# Predictions of a model fitted to DFT for real and hypothetical materials (not simulated directly)

| crystal | symmetry | theory | estimated band gap [eV] |
|---|---|---|---|
| rhombohedral ordered Zr0.2Ti0.8C | R-3m, no. 166 | ML-DFT-r2SCAN | 0.0 |
| cubic ordered Mo3Ga0.5In0.5 | Pm-3, no. 200 | ML-DFT-r2SCAN | 0.0 |
| rhombohedral AgCuReCl6 | R3, no. 146 | ML-r2SCAN+rVV10 | 1.1 |
| NbP7 | I4/m | ML-r2SCAN+rVV10 | 0.0 |